A fitted model's guesses for known or invented materials (not calculations).

ML-r2SCAN run on SrMn3Ti4O12 (Im-3) finished: FM stabilisation energy against the most favourable competing order = -8 meV per magnetic atom
ML-r2SCAN run on MnRhBe4 (F-43m) finished: FM stabilisation energy against the most favourable competing order = -14 meV per magnetic atom
ML-r2SCAN+U+rVV10 run on Tl2CoSnO6 (P2_1) finished: FM stabilisation energy against the most favourable competing order = -6 meV per magnetic atom
ML-r2SCAN run on Zr2CuZn (P4/mmm) finished: FM stabilisation energy against the most favourable competing order = 2 meV per magnetic atom